# Neural-network predictions for materials that may not exist (not first-principles results)

At the ML-r²SCAN+U level, TlCr2F7 in P21 shows an effective mass of a hole (m*_h) of 14.7 m_e.